Calculated results with some random noise added

approximate HSE06 predicts that Sc on Si's site next to interstitial H in 4H-SiC (P63mc) has a (0/-2) defect level above the top of the valence band of 2.39 eV.
approximate HSE06 predicts that a Ta–S defect pair (Ta_Hf–S_O) in monoclinic hafnium oxide (P21/c) (remark: the host may rearrange around S_O–Ta_Hf(+7); S_O–Ta_Hf(+7) may not be converged; S_O(+8) may not be converged; a level of S_O–Ta_Hf may be missing) has a pairing energy (Fermi level at the host's own trapped hole's level, > 0 is attractive) of -1.71 eV.
approximate HSE06 predicts that a N–Sc defect pair (N_i–Sc_Ga) in wurtzite gallium nitride has a pairing energy (neutral defects, > 0 is attractive) of -0.25 eV.
approximate HSE06 gives a Ta–C defect pair (Ta_Hf–C_O) in monoclinic ordered Hf0.5Zr0.5O2 (Pc) (an ordered alloy) a pairing energy ((C_O–Ta_Hf)⁺³ from C_O⁺² + Ta_Hf⁺¹, > 0 is attractive) of 0.15 eV.